Surrogate-model predictions

formula & theory & remark & result \\
\hline
film of ThRh3(111) (Pm-3m) on BaAgSb(0001) (P63/mmc) & estimated r2SCAN+rVV10 & this method failed a lab check: work of separation & separation work 0.91 J/m² \\
film of ZrTe5(010) (Cmcm) on Sr2NBr(0001) (R-3m) & estimated r2SCAN+rVV10 & this method failed a lab check: work of separation & separation work 0.42 J/m² \\
film of BeF2(01-11) (P3121) on Li2Te(110) (Fm-3m) & estimated r2SCAN+rVV10 & - & separation work 0.97 J/m² \\
film of HfO2(010) (Pbca) on InTaO4(110) (P2/c) & estimated r2SCAN+rVV10 & - & separation work 1.84 J/m² \\
film of Pd(100) (Fm-3m) on NbAu2(10-10) (P6/mmm) & estimated r2SCAN+rVV10 & - & separation work 5.43 J/m² \\
film of SrHg(111) (Pm-3m) on Pt3Ge(101) (I4/mcm) & estimated r2SCAN+rVV10 & - & separation work 2.37 J/m² \\
Ag(111) on BN(0001) (layered boron nitride structure) & estimated r2SCAN+rVV10 & this method failed its lab check & ideal work of separation (W_sep) 0.45 J/m² \\
film of V3Sn(100) (Pm-3n) on RuGe(100) (P213) & estimated r2SCAN+rVV10 & this method failed a lab check: work of separation & separation work 4.59 J/m² \\